Surrogate-model predictions

Within estimated HSE06, Fe on the Hf sublattice with the Y_Hf substitutional defect as its nearest neighbour in ferroelectric orthorhombic HfO2 (remark: shallow levels aren't counted) is found to have a transition level above valence band (-1/-2) of 1.57 eV.
The N interstitial paired with Sc substituting for Si at nearest-neighbour distance in 4H-SiC (space group P63mc) was studied in ML-HSE06, where its pair binding energy at total charge -2 equals 0.16 eV.